Machine-learning estimates for materials that may not exist (not calculations):

1. Ta2B on Si(100), with interfacial Al: ML-r2SCAN with HSE06 band edges (remark: this method failed a lab check) p-type barrier height 0.7 eV
2. YZr3Bi2Pt (I4/mcm): ML-r²SCAN density ρ 9 g/cc
3. Zr2NbVCuS9 (Cmmm): ML-r2SCAN+rVV10 ΔEf with SOC -1.3 eV per atom
4. Ba4Sn4O11 (Pnnm): ML-r2SCAN+U shifted to the HSE06 gap direct absorption onset at α = 1 μm⁻¹ 1.8 eV
5. Tl2FeS2 (P4mm): ML-r2SCAN+rVV10 hole effective mass along the c axis 3 m₀
6. SrMgAg2Se3 (R-3m): ML-r2SCAN+rVV10 and r2SCAN polaron binding energy Ep (holes) 42 meV
7. AlCoRhSi (F-43m): ML-r²SCAN Im ε_inter at ħω = 1.25 eV 11
8. SrAl2(SeO3)4 (P-1), absolute temperature 300 K: ML-r²SCAN lattice thermal conductivity at a crystallite size of 100 nm 2.2 W m⁻¹ K⁻¹